# Properties predicted by machine learning for real and hypothetical materials (not simulated directly)

Calculations on Dy3NS3 (space group Pnma) with ML-r2SCAN + spin-orbit coupling yield a valence spin splitting of 0.00 meV.
With ML-r2SCAN + spin-orbit coupling, we obtain for triclinic Si5H5Na2Cl2NS (space group P-1, #2) a valence spin splitting of 0.00 meV.
With ML-r2SCAN + spin-orbit coupling, we obtain for triclinic Y2MoO3(SeO3)3 (space group P-1, #2) a valence spin splitting of 0.00 meV.
Calculations on trigonal InTa3N6 (space group P-31m, #162) with ML-r2SCAN + spin-orbit coupling yield a valence spin splitting of 0.00 meV.
Calculations on CaN2Cl2 (space group C2/m) with ML-r2SCAN + spin-orbit coupling yield a valence spin splitting of 0.00 meV.
With ML-r2SCAN + spin-orbit coupling, we obtain for Sr3ZnO4 (space group Pm-3m) a valence spin splitting of 0.00 meV.
Calculations on tetragonal Be3Sb2P4 (space group I-4m2, #119) with ML-r2SCAN + spin-orbit coupling yield a valence spin splitting of 0.13 meV.
Calculations on tetragonal Cs2PbTa2O7 (space group I4mm, #107) with ML-r2SCAN + spin-orbit coupling yield a valence spin splitting of 5.03 meV.
With ML-r2SCAN + spin-orbit coupling, we obtain for orthorhombic RbBe2AsI2 (space group Cmcm, #63) a valence spin splitting of 0.00 meV.
Calculations on C11H12Cl2N2OS (space group P-1) with ML-r2SCAN + spin-orbit coupling yield a valence spin splitting of 0.00 meV.
With ML-r2SCAN + spin-orbit coupling, we obtain for orthorhombic Sr2As2Se5 (space group Ima2, #46) a valence spin splitting of 39.40 meV.
Calculations on monoclinic K3InRh2O6 (space group C2/m, #12) with ML-r2SCAN + spin-orbit coupling yield a valence spin splitting of 0.00 meV.
With ML-r2SCAN + spin-orbit coupling, we obtain for triclinic Cr6H19C6N5O7 (space group P-1, #2) a valence spin splitting of 0.00 meV.
Calculations on cubic TiPdSn (space group F-43m, #216) with ML-r2SCAN + spin-orbit coupling yield a valence spin splitting of 0.00 meV.
With ML-r2SCAN + spin-orbit coupling, we obtain for orthorhombic C8H8Cl4O4Ti (space group Cmce, #64) a valence spin splitting of 0.00 meV.
With ML-r2SCAN + spin-orbit coupling, we obtain for CsMgZnCl5 (space group R3) a valence spin splitting of 2.10 meV.
Calculations on rhombohedral K4Re4Te7Pd (space group R-3m, #166) with ML-r2SCAN + spin-orbit coupling yield a valence spin splitting of 0.00 meV.
Calculations on triclinic Pu2As2Pb5O16 (space group P1, #1) with ML-r2SCAN + spin-orbit coupling yield a valence spin splitting of 14.08 meV.
Calculations on orthorhombic Cs2MgF3Cl (space group Immm, #71) with ML-r2SCAN + spin-orbit coupling yield a valence spin splitting of 0.00 meV.
With ML-r2SCAN + spin-orbit coupling, we obtain for BaSrP2O7 (space group Pnma) a valence spin splitting of 0.00 meV.
Calculations on Ge13H11ClN2OTe (space group P-1) with ML-r2SCAN + spin-orbit coupling yield a valence spin splitting of 0.00 meV.
Calculations on tetragonal ZnH16PbC12O8 (space group P4/nbm, #125) with ML-r2SCAN + spin-orbit coupling yield a valence spin splitting of 0.00 meV.
With ML-r2SCAN + spin-orbit coupling, we obtain for rhombohedral Zr4Sn(AsO4)6 (space group R-3, #148) a valence spin splitting of 0.00 meV.
With ML-r2SCAN + spin-orbit coupling, we obtain for trigonal Cs3RbNa2As2 (space group P3m1, #156) a valence spin splitting of 0.07 meV.